PdGe deposited on ZnTe(001) by ML-r2SCAN with HSE06 band edges (remark: this method failed a lab check) → Schottky barrier to the conduction band 1.22 eV
Mo2C deposited on SiGe(100) by ML-r2SCAN with HSE06 band edges (remark: this method failed a lab check) → Schottky barrier to the conduction band 0.66 eV